# Neural-network predictions (not calculations)

[ML-DFT (r2SCAN)] amorphous Ta60Y40 oxide (remark: a learned potential made the glass): ε(0) = 19
[ML-DFT (r2SCAN)] amorphous Ta11.6Nb10.3Al9.4O68.8 (remark: a learned potential made the glass): ε(0) = 15
[ML-DFT (r2SCAN)] amorphous La35.1Nb3.5O61.4 (remark: a learned potential made the glass): ε(0) = 27
[ML-DFT (r2SCAN)] amorphous Si25.1Sr10.2B7.2O29.9N27.6 (remark: a learned potential made the glass): ε(0) = 8